Surrogate-model predictions

surrogate r2SCAN+rVV10 predicts that ScSi(010)/1T'-MoTe2(001) has a work of separation of 1.14 J m-2.

surrogate r2SCAN+rVV10 gives Fm-3m Co2FeAl(111) on P3121 BaZnO2(10-10) (remark: this method failed a lab check: work of separation) a work of separation of 2.05 J m-2.